# Machine-learning estimates for materials that may not exist (not calculations)

Task: estimate the ML-PBEsol result for a La3NiO(110) slab (space group Pnma, No. 62).
Answer: E_vac − E_F 2.63 eV

Q: What does ML-PBEsol give for the (105) surface of YTi2Cu2 (space group Immm)?
A: The E_vac − E_F is 3.69 eV.

Q: What does ML-r²SCAN give for a Mg2NiSi2(001) slab (space group C2/m, No. 12)?
A: The E_vac − E_F is 4.02 eV.

Task: estimate the ML-r²SCAN result for a CaCr4Sn2(101) slab (space group I4/mcm, No. 140).
Answer: E_vac − E_F 3.83 eV